Values estimated by a neural network for materials that may not exist (not simulated directly)

We ran ML-r2SCAN shifted to the HSE06 gap with spin–orbit coupling on RbYS₂O₈ (R32, No. 155) and found that its n⊥c (λ = 589 nm) is 1.57. We ran ML-r2SCAN shifted to the HSE06 gap on MgN2 (P43212) and found that its n⊥c (λ = 589 nm) is 2.08. When caesium bromate (R3m, No. 160) is calculated with ML-r2SCAN shifted to the HSE06 gap, the n⊥c (λ = 589 nm) is 1.78. When CsAsS₂H₂ (I4/m, No. 87) is calculated with ML-r2SCAN+rVV10 shifted to the HSE06 gap, the n⊥c (λ = 589 nm) is 2.07. When Th₃Te₃H₃Ru₂Pb₂Cl₁₅ (R3m, No. 160) is calculated with ML-r2SCAN+rVV10 shifted to the HSE06 gap, the n⊥c (λ = 589 nm) is 2.50. We ran ML-r2SCAN shifted to the HSE06 gap on InAlLu₃S₇ (P6₃, No. 173) and found that its n⊥c (λ = 589 nm) is 2.68. We ran ML-r2SCAN+rVV10 shifted to the HSE06 gap on GaCl2 (P-3m1) and found that its n⊥c (λ = 589 nm) is 1.93. We ran ML-r2SCAN shifted to the HSE06 gap on SrH2 (P63/mmc) and found that its n⊥c (λ = 589 nm) is 2.13. When ZnPdSe₂O₆ (R-3, No. 148) is calculated with ML-r2SCAN shifted to the HSE06 gap, the n⊥c (λ = 589 nm) is 2.18. We ran ML-r2SCAN shifted to the HSE06 gap on Cu2ZnO2 (P41212) and found that its n⊥c (λ = 589 nm) is 2.58. When K3Ga3ZrS8 (R-3m) is calculated with ML-r2SCAN shifted to the HSE06 gap, the n⊥c (λ = 589 nm) is 2.59. We ran ML-r2SCAN+U shifted to the HSE06 gap on PdBeLa₂O₆ (R-3, No. 148) and found that its n⊥c (λ = 589 nm) is 2.52.